Predictions of a model fitted to DFT for possibly hypothetical materials (not first-principles results)

With ML-DFT-r2SCAN, we obtain for ScRuRhSb (space group #216) an estimated band gap of 0.00 eV. With ML-r2SCAN+rVV10, we obtain for amorphous Al65Zr23Hf12 oxynitride with 50% N (remark: a learned potential made the glass) a density of 4.79 g/cm³.